Estimates for ideal, clean interfaces

Task: estimate the estimated r²SCAN+rVV10 result for cubic Laves phase YPt2(100) covered by fluorite-type PtIn2(111).
Answer: ideal work of separation (W_sep) 2.4 J/m²

Task: estimate the estimated r²SCAN+rVV10 result for C40 NbGe2(0001) covered by γ′-Cu3Al(001).
Answer: ideal work of separation (W_sep) 3.2 J/m²

Task: estimate the estimated r²SCAN+rVV10 result for tetragonal CuGaS2(110) covered by L21 Co2MnSn(110) (remark: this method failed a lab check: work of separation).
Answer: ideal work of separation (W_sep) 1.6 J/m²

Q: What does estimated r²SCAN+rVV10 give for trigonal SrMg2Bi2(0001) covered by α-Th(100) (remark: this method failed a lab check: work of separation)?
A: The ideal work of separation (W_sep) is 1.3 J/m².

Task: estimate the estimated r²SCAN+rVV10 result for cubic CsPbF3(110) covered by CsCl-type LiTl(110) (remark: this method failed a lab check: work of separation).
Answer: ideal work of separation (W_sep) 0.7 J/m²

Task: estimate the estimated r²SCAN+rVV10 result for rock-salt TbN(100) covered by orthorhombic PtSi(100) (remark: this method failed a lab check: work of separation).
Answer: ideal work of separation (W_sep) 2.5 J/m²

Task: estimate the estimated r²SCAN+rVV10 result for AgMg(110) on TiO2(101) (anatase structure) (remark: this method failed a lab check: a work of adhesion's change between two substrates).
Answer: separation work 1 J/m²

Q: What does estimated r²SCAN+rVV10 give for hexagonal Nb5N6(10-10) covered by CsCl-type SmRh(100)?
A: The ideal work of separation (W_sep) is 4 J/m².